Approximate values from a learned model for known or invented materials:

Task: estimate the ML-r²SCAN+rVV10 result for CsK3Pt2F12 (Amm2) (at 300 K).
Answer: monoisotopic lattice thermal conductivity 0.6 W/(m K)

Q: What does ML-HSE06 + spin-orbit coupling give for GaAs0.375P0.5Sb0.125/Ga0.4375In0.5625P, strained to GaAs (001) (remark: this method failed a lab check)?
A: The conduction band offset of the second layer with respect to the first layer is -0.1 eV.